{"compound": "rhombohedral LuAl4Sb5", "space_group": "R3m", "system": "Al and Lu on each other's sites, charge: 0", "method": "ML-r²SCAN+rVV10", "energy to exchange two nearby atoms [eV]": 0.59}
{"compound": "monoclinic K3LuV2S4O4", "space_group": "P2/m", "method": "ML-HSE06 hybrid DFT", "predicted band gap [eV]": 2.38}
{"compound": "monoclinic C16H14ClNO", "space_group": "P2_1", "system": "selenium substituting for chlorine", "method": "an ML model of the study of a defect (r²SCAN, against HSE06's band edges, with one trapped carrier's self-interaction removed)", "remark": "further charges may be stable", "defect's formation energy in mid-gap, under the growth that favours it [eV]": 1.08}
{"compound": "orthorhombic MgReN3", "space_group": "Aem2", "method": "ML-r2SCAN meta-GGA", "bulk modulus [GPa]": 49.1}
{"compound": "a-Hf28.8Sc4.2Si2.1O58.4N6.5", "method": "ML-r2SCAN meta-GGA", "remark": "a learned potential made the glass", "static dielectric constant": 19.3}
{"compound": "tetragonal KNaNdTaO5", "space_group": "P4/nmm", "method": "ML-r2SCAN meta-GGA", "electronic permittivity": 3.28}
{"compound": "cubic Er3As5O12", "space_group": "I-43m", "method": "ML-r2SCAN meta-GGA", "electronic permittivity by r2SCAN": 4.09}
{"compound": "PtCoO2(01-12) [R-3m]/Sr3P2O8(0001) [R-3m] Schottky contact", "method": "ML-r²SCAN+rVV10 with HSE06 band edges", "remark": "this method failed a lab check", "electron barrier [eV]": 5.58}
{"compound": "Mg3YMn3O3(BO3)4", "space_group": "Pm", "method": "ML-r²SCAN+U", "hole mass [m_e]": 6.2}
{"compound": "amorphous aluminum-antimony-tellurium (20 at.% Al, 46 at.% Sb and 34 at.% Te)", "method": "ML-r²SCAN+rVV10", "remark": "a learned potential made the glass", "Young's modulus [GPa]": 31.6}
{"compound": "CsCu5Se3", "space_group": "Pmma", "method": "ML-HSE06 hybrid DFT", "predicted band gap [eV]": 0.78}
{"compound": "La12MgSi5", "space_group": "Immm", "method": "ML-PBEsol + SOC", "resistivity at 300 K [μΩ cm]": 273}
{"compound": "amorphous germanium-arsenic-selenium-sulfur (4 at.% Ge, 51 at.% As, 41 at.% Se and 4 at.% S)", "method": "ML-r²SCAN+D3", "remark": "a learned potential made the glass", "formation energy [eV/atom]": -0.01}
{"compound": "Ba7Hf2Se11", "space_group": "Pnma", "system": "Se and Ba on each other's sites, charge: 0", "method": "ML-r²SCAN+rVV10", "energy to exchange two nearby atoms [eV]": 4.45}
{"compound": "C(0001) [P6_3/mmc]/InP(110) [F-43m] Schottky contact", "method": "ML-r²SCAN+rVV10 with HSE06 band edges", "remark": "this method failed a lab check", "electron barrier [eV]": 0.39}
{"compound": "a-La19.2Al17.6B3.2O60", "method": "ML-r²SCAN with HSE06's shift", "remark": "a learned potential made the glass; this method failed a lab check", "predicted Tauc gap [eV]": 5.71}
{"compound": "cubic Mn3CuN", "space_group": "Pm-3m", "system": "interstitial copper diffusion, path: the easiest", "method": "ML-r²SCAN on a learned potential's paths", "migration barrier [eV]": 0.46}
{"compound": "Pd3B(001) [Pnma] on HfMo2(110) [Fd-3m]", "method": "ML-r²SCAN+rVV10", "remark": "this method failed a lab check", "work of separation [J/m²]": 4.58}
{"compound": "AgMg(110)/ZrO2(100) (polar orthorhombic hafnia type) stack", "method": "ML-r²SCAN+rVV10 with HSE06 band edges", "electron barrier [eV]": 1.00}
{"compound": "amorphous In67Si33 oxide", "method": "ML-r²SCAN+rVV10", "remark": "a learned potential made the glass", "Young's modulus [GPa]": 93}
{"compound": "orthorhombic Sc5Bi3", "space_group": "Pnma", "system": "neutral bismuth monovacancy, at the Bi-rich extreme", "method": "ML-r2SCAN meta-GGA", "defect formation energy [eV]": 3.35}
{"compound": "MgB9N(0001) [R-3m]/Ba4As2O(001) [I4/mmm] heterostructure", "method": "ML-r²SCAN+rVV10 with HSE06 band edges", "valence offset (film less substrate) [eV]": -0.34}
{"compound": "hexagonal EuIn2As2", "space_group": "P6_3/mmc", "method": "ML-r²SCAN+rVV10", "shear modulus [GPa]": 32.3}
{"compound": "ZnW–a-HfO2 interface", "method": "ML-r2SCAN meta-GGA", "remark": "a learned potential made the glass", "unrelaxed work of separation [J/m²]": 1.23}
{"compound": "rhombohedral K3Y3USe8", "space_group": "R-3m", "system": "chlorine substituting for uranium", "method": "an ML model of the study of a defect (r²SCAN+rVV10, against HSE06's band edges)", "remark": "further charges may be stable", "defect's formation energy in mid-gap, under the growth that favours it [eV]": 2.13}
{"compound": "hexagonal Rb2MgO2", "space_group": "P6_3", "method": "ML-HSE06 hybrid DFT", "electronic permittivity": 2.81}
{"compound": "monoclinic Ba4Ge2O", "space_group": "P2_1/m", "method": "ML-HSE06 hybrid DFT", "predicted band gap [eV]": 0.00}
{"compound": "monoclinic Ag2SrSiSe4(101) surface", "space_group": "Pc", "method": "ML-r2SCAN meta-GGA", "surface energy [J/m²]": 0.31}
{"compound": "monoclinic C9H13ClN2O6", "space_group": "P2_1", "method": "ML-r²SCAN+rVV10", "mean electron mass [electron masses]": 9.5}
{"compound": "Ir(111)/HfSe2 monolayer junction", "method": "ML-r²SCAN+rVV10", "unrelaxed work of separation [J/m²]": 1.15}
{"compound": "amorphous arsenic-antimony-sulfur (12 at.% As, 24 at.% Sb and 64 at.% S)", "method": "ML-r²SCAN+D3", "remark": "a learned potential made the glass", "formation energy [eV/atom]": -0.13}
{"compound": "1T-TaS2/phosphorene monolayer junction", "method": "ML-r²SCAN+rVV10 with HSE06 band edges", "remark": "this method failed a lab check", "electron barrier [eV]": 1.18}